Estimates, from a fitted model

ML-estimated static dielectric constant
strontium neodymium tantalum oxide (Sr$_{3}$NdTa$_{3}$O$_{12}$): 28.1
strontium scandium molybdenum oxide (Sr$_{3}$Sc$_{2}$MoO$_{9}$): 41.8
O$_{10}$P$_{5}$Y: 6.5
Bi$_{2}$MgMo$_{4}$O$_{18}$Sn: 21.5
calcium strontium ruthenium oxide (Ca$_{1.58}$Sr$_{0.42}$RuO$_{4}$): 14.6
K8CeO6: 10.5
Ba$_{2}$Cr$_{2}$KS$_{9}$Sn$_{2}$: 14.4
AsKO$_{4}$Zn: 6.8
barium magnesium titanium oxide (Ba$_{0.03}$Mg$_{0.97}$Ti$_{2}$O$_{5}$): 20.9
praseodymium cobalt bismuth oxide (PrCoBi$_{5}$O$_{10}$): 37.8
CN$_{2}$O$_{2}$Y$_{2}$: 10.4
cesium titanium vanadium oxide (Cs$_{2}$TiV$_{4}$O$_{13}$): 16.0
Sr$_{3}$La$_{0.8}$Zr$_{0.2}$Nb$_{3}$O$_{12}$: 42.0
barium gadolinium ruthenium oxide (Ba$_{4}$Gd$_{6}$RuO$_{15}$): 21.9
CuSe$_{6}$TeW (P2$_{1}$2$_{1}$2): 15.7
Rb3NbS4: 7.4
Ba2AlTaMo0.01Ti0.01O6.06: 20.4
barium calcium tantalum oxide (Ba$_{2}$Ca$_{3}$Ta$_{4}$O$_{15}$): 35.9
BiMoNaO$_{8}$W: 25.8
zinc strontium sulfide (ZnSrS$_{2}$): 11.5
barium zinc oxide (Ba$_{3}$ZnO$_{4}$) (Fm-3m): 22.4
AsCl$_{5}$: 4.60
CsK3Sb2TeSe9: 11.4
Ag$_{3}$Cr$_{2}$O$_{6}$Sb: 12.1
Co2GeS4: 14.3
Fe$_{3}$O$_{9}$TeW: 21.6
Ge$_{2}$O$_{7}$Pb$_{2}$Zn: 20.4
strontium zirconium molybdenum oxide (SrZr$_{0.2}$Mo$_{0.8}$O$_{3}$): 23.3
erbium magnesium oxide (Er$_{2}$MgO$_{4}$) (I4/mmm): 16.3
Li3Fe0.0012B0.0578SbO4.089 (P2/c): 10.5
Bi$_{2}$C$_{3}$O$_{9}$: 14.5
O$_{5}$Pb$_{3}$Si: 24.0